compound	symmetry	method	result
rhombohedral CuZn	R-3m	ML-r2SCAN, quasi-harmonic to first order	average linear CTE at room temperature (r2SCAN) 19 ppm/K
orthorhombic CdGeIn2P4	Pna2_1	ML-r2SCAN+rVV10, quasi-harmonic to first order	average linear CTE at room temperature (r2SCAN) 5 ppm/K
orthorhombic ordered Hf0.25Ti0.75C	Cmmm	ML-r2SCAN, quasi-harmonic to first order	average linear CTE at room temperature (r2SCAN) 6 ppm/K
orthorhombic Al5Mo7TiV4	Pmma	ML-r²SCAN	orientation-averaged linear expansion coefficient α(300 K) 7 ppm/K
triclinic B2Hf8Pt15Rh5Si6V4	P-1	ML-r2SCAN, quasi-harmonic to first order	average linear CTE at room temperature (r2SCAN) 8 ppm/K
hexagonal FeInMn2Pd6Tl2	P6_3/mmc	ML-r2SCAN, quasi-harmonic to first order	average linear CTE at room temperature (r2SCAN) 15 ppm/K
Y4Fe3Sn	Pmm2	ML-r2SCAN, quasi-harmonic to first order	average linear CTE at room temperature (r2SCAN) 11 ppm/K
cubic Co14Fe2Ni3Y16	I-43m	ML-r2SCAN, quasi-harmonic to first order	average linear CTE at room temperature (r2SCAN) 11 ppm/K
cubic Sn2Te5Ti3	I-43m	ML-r2SCAN, quasi-harmonic to first order	average linear CTE at room temperature (r2SCAN) 14 ppm/K
tetragonal Co5Ga4Ti	P4/mmm	ML-r2SCAN, quasi-harmonic to first order	average linear CTE at room temperature (r2SCAN) 11 ppm/K
rhombohedral SrCl2 (strontium chloride)	R3c	ML-r²SCAN	orientation-averaged linear expansion coefficient α(300 K) 23 ppm/K
AlMo	Fd-3m	ML-r²SCAN	orientation-averaged linear expansion coefficient α(300 K) 8 ppm/K
cubic Au2Ir	Fm-3m	ML-r²SCAN	orientation-averaged linear expansion coefficient α(300 K) 13 ppm/K
tetragonal Cd4MnTe5	I-4	ML-r2SCAN+rVV10	orientation-averaged linear expansion coefficient α(300 K) 5 ppm/K
orthorhombic CrGaNb	Amm2	ML-r2SCAN, quasi-harmonic to first order	average linear CTE at room temperature (r2SCAN) 9 ppm/K
tetragonal BeP4Si2Zn	I-4	ML-r2SCAN, quasi-harmonic to first order	average linear CTE at room temperature (r2SCAN) 5 ppm/K
rhombohedral Nb3O	R-3c	ML-r²SCAN	orientation-averaged linear expansion coefficient α(300 K) 6 ppm/K
tetragonal As3Ni3Se4Te5	P4/mbm	ML-r2SCAN+rVV10	orientation-averaged linear expansion coefficient α(300 K) 14 ppm/K
MnCrAl	P3m1	ML-r2SCAN, quasi-harmonic to first order	average linear CTE at room temperature (r2SCAN) 14 ppm/K
monoclinic HfNTi	C2/m	ML-r2SCAN, quasi-harmonic to first order	average linear CTE at room temperature (r2SCAN) 6 ppm/K
hexagonal AlC2Nb3	P6_3/mmc	ML-r2SCAN, quasi-harmonic to first order	average linear CTE at room temperature (r2SCAN) 6 ppm/K
Mg2SiO4	Fd-3m	ML-r2SCAN+U	orientation-averaged linear expansion coefficient α(300 K) 7 ppm/K
rhombohedral MgN4W2	R-3m	ML-r²SCAN	orientation-averaged linear expansion coefficient α(300 K) 5 ppm/K
orthorhombic AlCoNi	Imma	ML-r2SCAN, quasi-harmonic to first order	average linear CTE at room temperature (r2SCAN) 11 ppm/K